Q: What does ML-HSE06 give for a Br-on-O substitution in monoclinic BiBa2SbO6 (remark: further charges may be stable)?
A: The (-/0) acceptor level above the valence band is 2.52 eV.

Q: What does ML-r2SCAN with HSE06 band edges give for a N-on-Te substitution in ordered ZnTe0.125Se0.875 (F-43m, cubic) (remark: further charges may be stable)?
A: The (-/0) acceptor level above the valence band is 0.07 eV.

Task: estimate the ML-r2SCAN with HSE06 band edges result for the Ge vacancy in ordered Sn0.5Ge0.5 (P3m1, trigonal) (remark: further charges may be stable).
Answer: (-/0) acceptor level above the valence band 0.14 eV

Q: What does ML-r2SCAN with HSE06 band edges give for N on the Ga site in ordered Ga0.125Al0.875N (Cm, monoclinic) (remark: further charges may be stable)?
A: The (-/0) acceptor level above the valence band is 2.78 eV.

Q: What does ML-r2SCAN+rVV10 with HSE06 band edges give for a N-on-Te substitution in ScSiTe3 (P-31m, trigonal) (remark: further charges may be stable)?
A: The (-/0) acceptor level above the valence band is 0.04 eV.

Task: estimate the ML-r2SCAN with HSE06 band edges result for a N-on-O substitution in Ag2PO3F (C2/c, monoclinic) (remark: further charges may be stable).
Answer: (-/0) acceptor level above the valence band 1.60 eV

Task: estimate the ML-DD-RSH-CAM result for Zn on In's site in InF3 (R-3c) (remark: further charges may be stable).
Answer: (-/0) acceptor level above the valence band 4.24 eV

Task: estimate the ML-HSE06 result for a B-on-Si substitution in ordered CdGe0.5Si0.5As2 (I-4, tetragonal) (remark: further charges may be stable).
Answer: (-/0) acceptor level above the valence band 0.02 eV